ML estimates for real and hypothetical materials

ML-r2SCAN+rVV10 run on bcc Ta (111) on rhombohedral SmSI (0001) (remark: this method failed a lab check) finished: interface separation energy = 0.56 J m-2
ML-r²SCAN run on BaHf/a-HfO2, interfacial oxygen 7 nm⁻² (remark: a learned potential made the glass) finished: work of separation with slabs frozen at the interface geometry = 2.83 J m-2
ML-r2SCAN+rVV10 run on a-Ge12Si23Sb5Se60 (at.%) (remark: a learned potential made the glass) finished: formation energy E_f = -0.29 eV per atom
ML-r²SCAN run on Rh6Ga7In17U3 (R3) finished: bare plasma frequency ωpl = 1.84 eV
ML-r2SCAN+U and HSE06 run on CoVAlTaSr8O16 (Cmmm) finished: static k value = 24.7
ML-r²SCAN run on UHg3O6 (R-3), at a temperature of 300 K finished: lattice contribution to thermal conductivity in the isotopically pure limit = 1.76 W/(m K)
ML-HSE06 + spin-orbit coupling run on In0.5625Al0.0625Ga0.375As/MgS, (001) orientation, at the in-plane lattice constant of Zn0.625Cd0.375Se (remark: this method failed a lab check) finished: conduction band offset ΔEc (positive if lower in In0.5625Al0.0625Ga0.375As) = 1.05 eV
ML-r²SCAN run on SrPdO3 (C2221), (011) surface finished: surface energy σ = 1.16 J m-2